ML-r²SCAN+rVV10 with HSE06 band edges predicts that zinc on the magnesium site in MgZn3S4 (P-43m) (in the growth regime where the defect forms most readily) (remark: further charges may be stable) has a formation energy with Fermi level in mid gap of -0.1 eV.